Rough figures, taken from calculations and perturbed at random.

Approximate HSE pair binding energy (positive means attraction) for neutral defects for N on O's site next to interstitial H in monoclinic ZrO2 (P21/c): 4.44 eV.
At the approximate HSE level, the pair binding energy (positive means attraction) for neutral defects for a N_O-F_O pair in α-quartz SiO2 (remark: F_O–N_O(0) has rearranged away from the named sites; the host may rearrange around F_O(0)) is about 5.5 eV.
Approximate HSE puts the pair binding energy (positive means attraction) for neutral defects for a v_O-Al_Hf pair in HfO2 (Pca21) at about 3.51 eV.
For a P_Se-P_Se pair in 2H-WSe2 (remark: P_Se–P_Se(0) has its parts in two layers), we find the approximate HSE pair binding energy (positive means attraction) for neutral defects to be about 0.37 eV.
Here the pair binding energy (positive means attraction) for neutral defects for Ca on Zr's site next to Y on Zr's site in monoclinic ZrO2 (P21/c) (remark: the host may rearrange around Ca_Zr–Y_Zr(0); the host may rearrange around Ca_Zr(0)) is given by approximate HSE as 1.17 eV.
What does approximate HSE give for the pair binding energy (positive means attraction) for neutral defects of N on Se's site next to Nb on W's site in 2H-WSe2 (P63/mmc)? about 0.35 eV.
Our approximate HSE estimate of the pair binding energy (positive means attraction) for neutral defects for a v_O-Al_Ga pair in InGaZnO4 (P2/m, an ordered alloy) is 0.28 eV.
Within the approximate HSE approximation, the pair binding energy (positive means attraction) for neutral defects for a Te_As-C_As pair in zinc-blende AlAs (F-43m) takes the value 2.14 eV.
The pair binding energy (positive means attraction) for neutral defects that approximate HSE assigns to a H_i-O_S pair in 2H-MoS2 (P63/mmc) is 0.9 eV.
When Si on Ga's site next to Te on As's site in zinc-blende GaAs (F-43m) is treated with approximate HSE, the pair binding energy (positive means attraction) for neutral defects is about -0.17 eV.
System: Cd on Ga's site next to Mg on Ga's site in wurtzite GaN (P63mc); functional: approximate HSE; pair binding energy (positive means attraction) for neutral defects: 1.0 eV.
Checked the approximate HSE pair binding energy (positive means attraction) for neutral defects for a H_i-Zr_Ga pair in β-Ga2O3 (C2/m) and got about 0.39 eV.
Estimated pair binding energy (positive means attraction) for neutral defects for B on Al's site next to a vacancy of N in wurtzite AlN (P63mc) (remark: B_Al–v_N can rearrange into a lower defect) (approximate HSE): about 0.28 eV.
At the approximate HSE level, the pair binding energy (positive means attraction) for neutral defects for Ag on Zn's site next to interstitial Zn in wurtzite ZnO (P63mc) is 3.2 eV.
Estimated pair binding energy (positive means attraction) for neutral defects for a v_O-Y_Ti pair in anatase (TiO2) (remark: Y_Ti–v_O(+1) is lower with its parts further apart) (approximate HSE): 3.17 eV.
Going by approximate HSE, the pair binding energy (positive means attraction) for neutral defects for a B_C-B_C pair in zinc-blende SiC should be 1.15 eV.
Based on approximate HSE, the pair binding energy (positive means attraction) for neutral defects for Sn on Ge's site next to a vacancy of Ge in zinc-blende SiGe (F-43m, an ordered alloy) (remark: Sn_Ge–v_Ge(0) can rearrange into a lower defect; Sn_Ge(0) can rearrange into a lower defect; v_Ge(0) can rearrange into a lower defect) is estimated at -0.24 eV.
The entry for a Ti_Hf-Si_Hf pair in HfO2 (Pca21) records the approximate HSE pair binding energy (positive means attraction) for neutral defects as about 0.12 eV.
